Surrogate-model predictions

β-Ga2O3 (C2/m), S on O's site next to interstitial O / ML-HSE06 (remark: shallow levels aren't counted) / transition level (5+/4+) below E$_{c}$: 3.73 eV
o-HfO$_{2}$ (Pca2$_{1}$), lutetium-lithium pair (LuHf–LiHf) / estimated HSE06 (remark: shallow levels aren't counted) / transition level (2-/4-) below E$_{c}$: 4.1 eV
GaN, zinc-yttrium pair (ZnGa–YGa) / ML-HSE06 (remark: shallow levels aren't counted) / acceptor level (0/1-) below E$_{c}$: 2.8 eV